# Properties predicted by machine learning for known or invented materials

Q: What does ML-r²SCAN give for Pt7Ir14Mo2Al4 in #139?
A: The C12 is 204 GPa.

Task: estimate the ML-r²SCAN result for Sn4SrBa in #10.
Answer: C12 25 GPa

Task: estimate the ML-r²SCAN result for Ag3RbSb4O2F20 in #2.
Answer: C12 18 GPa

Q: What does ML-r²SCAN give for Ti2Pd2MgSb in I-42d?
A: The C12 is 97 GPa.

Q: What does ML-r²SCAN give for pyrochlore Hg2Cu2SF6?
A: The C12 is 77 GPa.

Q: What does ML-r²SCAN give for CoZrSi in #62?
A: The C12 is 107 GPa.

Q: What does ML-r²SCAN give for TaRh5 in Cmmm?
A: The C12 is 208 GPa.

Task: estimate the ML-r²SCAN result for Ga4Pt3 in #166.
Answer: C12 139 GPa

Task: estimate the ML-r²SCAN result for Ru15Rh in Immm.
Answer: C12 206 GPa

Q: What does ML-r²SCAN give for CrMo5N5 in #12?
A: The C12 is 173 GPa.

Task: estimate the ML-r²SCAN result for Ca2TaBi4Te6 in P4mm.
Answer: C12 34 GPa

Task: estimate the ML-r²SCAN result for Bi2V3Ta3 in #155.
Answer: C12 112 GPa

Q: What does ML-r²SCAN give for LaGa2Al2 in P4/nmm?
A: The C12 is 52 GPa.

Task: estimate the ML-r²SCAN result for IrNi3As4 in #6.
Answer: C12 120 GPa

Task: estimate the ML-r²SCAN result for Ga2Pd3Ti3Si in #189.
Answer: C12 116 GPa

Task: estimate the ML-r2SCAN+rVV10 result for Tl4SiHgBr6Cl2 in R3.
Answer: C12 12 GPa

Q: What does ML-r2SCAN+rVV10 give for BaLaAuSe3 in Cmcm?
A: The C12 is 34 GPa.

Q: What does ML-r²SCAN give for Cr9Ti4 in #166?
A: The C12 is 144 GPa.

Q: What does ML-r²SCAN give for MgHfPt6 in P4/mmm?
A: The C12 is 173 GPa.

Task: estimate the ML-r²SCAN result for Sc2NO in #166.
Answer: C12 103 GPa

Q: What does ML-r²SCAN give for Hf3TmB8 in #191?
A: The C12 is 68 GPa.

Task: estimate the ML-r2SCAN+U+rVV10 and HSE06 result for MoMnTeO6 in #18.
Answer: C12 72 GPa

Q: What does ML-r²SCAN give for Ga3Pt4Ba2Si in #12?
A: The C12 is 57 GPa.

Q: What does ML-r2SCAN+U give for Co2TiO4 in Fd-3m?
A: The C12 is 152 GPa.